Formula	Symmetry	Method	Remark	Estimated band gap [eV]
Cr1 Mn1 Pt6	P-6m2	ML-r2SCAN	-	0.0
Mg1 Sc3 Te2	R32	ML-r²SCAN+rVV10	-	0.0
O5 Pm1 Sc1 Si1	Amm2	ML-r2SCAN	4f levels left out	4.6
K4 Np3 S8 Y1	P3m1	ML-r²SCAN+rVV10	-	0.5